orthorhombic CdB$_2$O$_4$ (Pbcn), vacancy on the oxygen sublattice (VO) | ML-HSE06 (remark: further charges may be stable) | (0/-) defect level above the top of the valence band: 4.91 eV